Estimates from a network trained on simulations (not simulated directly).

Calculations on CaGa3Cu2SnPd2 (Pm) with ML-rev-vdW-DF2 yield a formation energy of -0.4 eV/atom.